Machine-learning estimates, not calculations

monoclinic Ba2ZnO3(010) on a hexagonal InN(11-20) substrate
functional: surrogate r2SCAN+rVV10
ideal work of separation (W_sep): 1.32 J m-2